# ML estimates for possibly hypothetical materials

| formula | theory | remark | Ec(In0.875Ga0.125As) - Ec(Al0.5625In0.4375Sb) [eV] |
|---|---|---|---|
| AlInSb (56.25% Al)/InGaAs (87.5% In) heterojunction grown on AlSb(110) | ML-HSE06 + spin-orbit coupling | this method failed a lab check | -1.42 |